Machine-learning estimates, not calculations

{"formula": "HfO2", "sg": "Pca21", "case": "complex of a Lu atom occupying a Hf site and an extra, interstitial Cu atom", "xc": "ML-HSE06", "remark": "shallow levels aren't counted", "+1/0 thermodynamic level below the CBM [eV]": 3.59}